NbAu2O3F9 (No. 2) by ML-r²SCAN+rVV10 => hole mass 11 m0
β-Ca3Al2N4 by ML-DFT-r2SCAN => hole mass 1.1 m0
Rb15Ba10Ni2As10Au3 (C2/m) by ML-r²SCAN+rVV10 => hole mass 5 m0
K2Al(CO3)(PO4) (No. 11) by ML-DFT-r2SCAN => hole mass 18 m0
Li2ZnF6 (P21/c) by ML-DFT-r2SCAN => hole mass 10 m0
Mn3Zn3Si3S4O8 (P42/m) by ML-r²SCAN+U => hole mass 9 m0
Bi2Si4O11 (No. 12) by ML-DFT-r2SCAN => hole mass 2.9 m0
CdCeF6 (No. 148) by ML-DFT-r2SCAN => hole mass 4 m0
BaMg2NiH8 (No. 164) by ML-DFT-r2SCAN => hole mass 0.7 m0
GeRh2O5 (No. 36) by an ML model of a calculation of effective masses (r²SCAN on PBE0's structure, without spin-orbit coupling) => average hole effective mass 3.2 m0
K2LaP2S7 (C2/m) by ML-r²SCAN+rVV10 => hole mass 2.0 m0
Ca2ZnAsN (No. 11) by ML-r²SCAN+rVV10 => hole mass 0.29 m0
NaPrSe2 (No. 166) by ML-r²SCAN+rVV10 => hole mass 1.0 m0
RaB2H6 (R3m) by ML-r²SCAN+rVV10 => hole mass 1.8 m0
Na2TaScO6 (P21/c) by ML-r²SCAN+U => hole mass 4 m0
K3Ca8Pa4Tl9Se24 (C2/m) by ML-r²SCAN+rVV10 => hole mass 1.2 m0
TlScSnCl6 (No. 149) by ML-r²SCAN+rVV10 => hole mass 2.3 m0
AuGaS2 (No. 194) by ML-DFT-r2SCAN => hole mass 0.6 m0
Mn14H13N3O2S (No. 2) by ML-r²SCAN+rVV10 => hole mass 6 m0
Sr6CaHf(BO3)6 (No. 15) by ML-DFT-r2SCAN => hole mass 11 m0
RhOCl (Fddd) by ML-DFT-r2SCAN => hole mass 2.4 m0
Li2CaPbF8 (No. 82) by ML-DFT-r2SCAN => hole mass 14 m0
SiAsP (No. 5) by ML-r²SCAN+rVV10 => hole mass 0.7 m0
C15H15NO8 (P-1) by ML-r²SCAN+rVV10 => hole mass 11 m0
AgNbO3 (No. 63) by ML-DFT-r2SCAN => hole mass 2.1 m0
As22H8Br14N2O4 (No. 18) by ML-r²SCAN+rVV10 => hole mass 4 m0
Mg5InAl9Te20 (No. 1) by ML-r²SCAN+rVV10 => hole mass 1.7 m0
LiN4 (No. 14) by ML-DFT-r2SCAN => hole mass 3 m0
C10H18Te2Ga (No. 15) by ML-r²SCAN+rVV10 => hole mass 4 m0
C6H6O6W (No. 58) by ML-r²SCAN+rVV10 => hole mass 5 m0
NiCuGa2Se4 (No. 82) by ML-DFT-r2SCAN => hole mass 1.2 m0
Cs3BiTe3 (No. 198) by ML-r²SCAN+rVV10 => hole mass 8 m0